Learned estimates of DFT results.

ML-DFT (r2SCAN) gives a pair of Al_Si and Si_Al antisite defects in cubic aluminum silicide (AlSi2) (Fm-3m, no. 225) (charge: 0) an energy to exchange two nearby atoms of 0.47 eV.